Estimated by a model fitted to DFT

When orthorhombic Ru₅Si₃(010) on a cubic HfN(100) substrate is calculated with ML-predicted r2SCAN+rVV10, the interface separation energy is 3.4 J m⁻². When tetragonal CoPt(001) on a hexagonal Ta₃AlC₂(0001) substrate is calculated with ML-predicted r2SCAN+rVV10, the interface separation energy is 5.96 J m⁻². We ran ML-predicted r2SCAN+rVV10 on tetragonal Mo₅Si₃(110) on a cubic V₃Sb(110) substrate and found that its interface separation energy is 5.39 J m⁻². When TiSi(210) with a Pb(001) overlayer is calculated with ML-predicted r2SCAN+rVV10 (remark: this method has passed no lab check, and failed one on pairs that react), the work of interfacial separation per unit area is 1.13 J m⁻². We ran ML-predicted r2SCAN+rVV10 on cubic HoTl(100) on a rhombohedral Bi₃Se₄(0001) substrate and found that its interface separation energy is 2.91 J m⁻². We ran ML-predicted r2SCAN+rVV10 on orthorhombic GeS(100) on a trigonal CaMg₂N₂(101̄1) substrate and found that its interface separation energy is 0.9 J m⁻². We ran ML-predicted r2SCAN+rVV10 on orthorhombic Ru₄Si₃(010) on a MAX-phase Ti₂AlN(0001) substrate and found that its interface separation energy is 5.34 J m⁻². We ran ML-predicted r2SCAN+rVV10 on monoclinic Ir₄Si₅(100) on a cubic Sc₃InN(111) substrate and found that its interface separation energy is 3.28 J m⁻². When SrSnO₃(001) with a Sb(0001) overlayer is calculated with ML-predicted r2SCAN+rVV10 (remark: this method failed a lab check: a work of adhesion's change between two substrates), the work of interfacial separation per unit area is 0.62 J m⁻². We ran ML-predicted r2SCAN+rVV10 on fcc Al(111) on a cubic Mo₃Ge(100) substrate and found that its interface separation energy is 3.87 J m⁻². We ran ML-predicted r2SCAN+rVV10 on β-YSF(0001) on a PuBr3-type DyCl₃(001) substrate and found that its interface separation energy is 0.35 J m⁻². We ran ML-predicted r2SCAN+rVV10 on fcc Pt(111) on a rhombohedral Ba₂NF(011̄2) substrate (remark: this method failed a lab check: work of separation) and found that its interface separation energy is 1.13 J m⁻². When Pa-3 PdSb2(111) on P21/m Pt6Si5(001) is calculated with ML-predicted r2SCAN+rVV10, the interface separation energy is 2.27 J m⁻². When CsCl-type YbIn(110) on a perovskite CaSnO₃(010) substrate is calculated with ML-predicted r2SCAN+rVV10 (remark: this method failed a lab check: work of separation), the interface separation energy is 2.45 J m⁻². When cubic VN(100) on a brownmillerite Ba₂In₂O₅(100) substrate is calculated with ML-predicted r2SCAN+rVV10 (remark: this method failed a lab check: work of separation), the interface separation energy is 2.07 J m⁻². When P63/mmc Mo2GaC(0001) on P63/mmc Ta2GaC(0001) is calculated with ML-predicted r2SCAN+rVV10, the interface separation energy is 6.66 J m⁻².